# A fitted model's guesses for real and hypothetical materials

- Cs2In2As3 [C2/m], point defect Mg_In: ML-r2SCAN with HSE06 band edges (remark: further charges may be stable) (0/−) acceptor level above the valence band 0.15 eV
- Bi2Ge3O9 [P63/m], point defect Zn_Bi: ML-DD-RSH-CAM (remark: further charges may be stable) (0/−) acceptor level above the valence band 1.74 eV
- Bi2Te3 [R-3m], point defect Bi_Te: ML-r2SCAN+rVV10 with HSE06 band edges (remark: further charges may be stable) (0/−) acceptor level above the valence band 0.01 eV
- Sr2Mg(BO3)2 [C2/m], N on O's site: ML-hybrid DFT (HSE06) (remark: further charges may be stable) (0/−) acceptor level above the valence band 2.82 eV